Estimates, from a fitted model

Columns: ML-estimated atomic volume [Å³]; ML-estimated thermal conductivity k [W/(m K)]; ML-estimated highest phonon frequency [cm⁻¹]
Cs2 S12 Te1 W3 = 27.1, 0.92, 516
P4Se3 = 26.2, 2.43, 507
Al1 Bi1 Eu2 Te5 = 33.1, 0.72, 249
H20 I2 O14 S2 Zn1 (space group P2_1/c, no. 14) = 11.20, 0.88, 3335
Fe3 Te1 = 14.89, 7.2, 274
Ag1 Ba1 Bi1 O3 = 18.81, 1.06, 574
YbPd2As = 17.13, 8.2, 216
C4GaH11I2N2 = 13.46, 1.41, 3378
Ce1 Pt2 = 19.33, 9.7, 208
Bi5 Ce1 Co1 = 27.8, 3.38, 172
Ag1 S4 Tc1 = 19.56, 1.76, 476
Mn2.5Cu0.5Mo2O9 = 13.90, 2.12, 916
LaVSe2O8 = 13.77, 1.43, 933
Au1 Co1 Li4 O5 = 9.65, 2.86, 656
K6TaAs3O = 30.4, 0.78, 487
Bi2 Cl1 Dy1 Se4 = 26.7, 0.58, 199